Values estimated by a neural network for known or invented materials (not simulated directly).

ML-r²SCAN+rVV10 with HSE06 band edges run on NiPS3(001)/GaS(0001) heterointerface finished: valence offset (film less substrate) = -0.74 eV
ML-r²SCAN+rVV10 with HSE06 band edges run on Rh2S3(001)/cubic CdSe(110) heterointerface finished: valence offset (film less substrate) = 0.50 eV
ML-r²SCAN+rVV10 with HSE06 band edges run on F-43m TiNiSn(100) on R-3c RhF3(01-12) finished: valence offset (film less substrate) = 1.30 eV
ML-r²SCAN+rVV10 with HSE06 band edges run on MgCl2(0001)/Bi12GeO20(110) heterointerface finished: valence offset (film less substrate) = -2.72 eV
ML-r²SCAN+rVV10 with HSE06 band edges run on TbAsO4(100)/cubic ZnS(100) heterointerface (remark: 4f levels left out) finished: valence offset (film less substrate) = -3.13 eV
ML-r²SCAN+rVV10 with HSE06 band edges run on tetragonal HfO2(001)/CrCl3(0001) heterointerface finished: valence offset (film less substrate) = -0.38 eV
ML-r²SCAN+rVV10 with HSE06 band edges run on LiTa3O8(110)/SrTiO3(100) heterointerface finished: valence offset (film less substrate) = -1.17 eV
ML-r²SCAN+rVV10 with HSE06 band edges run on Ba2CaWO6(112)/Bi4O7(010) heterointerface finished: valence offset (film less substrate) = -1.02 eV
ML-r²SCAN+rVV10 with HSE06 band edges run on Rh2S3(001)/KCl(100) heterointerface finished: valence offset (film less substrate) = 2.19 eV
ML-r²SCAN+rVV10 with HSE06 band edges run on Li2Te(110)/RbBr(100) heterointerface finished: valence offset (film less substrate) = 2.45 eV
ML-r²SCAN+rVV10 with HSE06 band edges run on LaOCl(001)/LaYO3(110) heterointerface finished: valence offset (film less substrate) = -1.71 eV
ML-r²SCAN+rVV10 with HSE06 band edges run on Zn2SnO4(100) [spinel (110)]/CaCO3(0001) heterointerface finished: valence offset (film less substrate) = 0.48 eV